Machine-learning estimates, not calculations

## 4H-SiC, Mn atom at an interstitial site [0]
ML-r2SCAN results
energy barrier for diffusion (excluding formation): 2.47 eV